| formula | symmetry | method | remark | result |
|---|---|---|---|---|
| CaAl12Hf4O27 | P-3 | ML-r²SCAN+rVV10 | - | bulk elastic modulus 222 GPa |
| orthorhombic AlC3O6 | Cmmm | ML-r2SCAN | without LO-TO splitting | top zone-centre optical mode 1834 cm-1 |